Neural-network predictions for real and hypothetical materials (not simulated directly)

At the ML-r2SCAN level, the strontium cadmium oxide Sr3CdO4 (#139) (remark: without LO-TO splitting) shows a highest phonon wavenumber at q = 0 (without LO–TO splitting) of 377 cm^-1.
According to ML-r2SCAN, the lithium tin oxide Li4Sn3O8 (#166) (remark: without LO-TO splitting) has a highest phonon wavenumber at q = 0 (without LO–TO splitting) of 670 cm^-1.
At the ML-r2SCAN+U level, manganese selenate (#62) (remark: without LO-TO splitting) shows a highest phonon wavenumber at q = 0 (without LO–TO splitting) of 925 cm^-1.
At the ML-r2SCAN level, Sr2InPaO6 (P21/c) (remark: without LO-TO splitting) shows a highest phonon wavenumber at q = 0 (without LO–TO splitting) of 724 cm^-1.
According to ML-r2SCAN, the magnesium tantalum nitride Mg2TaN3 (#15) (remark: without LO-TO splitting) has a highest phonon wavenumber at q = 0 (without LO–TO splitting) of 825 cm^-1.
According to ML-r2SCAN+U, Li15Sc2FeSb3Se7 (#8) (remark: without LO-TO splitting) has a highest phonon wavenumber at q = 0 (without LO–TO splitting) of 425 cm^-1.
According to ML-r2SCAN+U, the strontium hafnium cobalt fluoride SrHfCo2F12 (#149) (remark: without LO-TO splitting) has a highest phonon wavenumber at q = 0 (without LO–TO splitting) of 633 cm^-1.
At the ML-r2SCAN level, Rb2(H6TeO6)(SeO4) (#15) (remark: without LO-TO splitting) shows a highest phonon wavenumber at q = 0 (without LO–TO splitting) of 3347 cm^-1.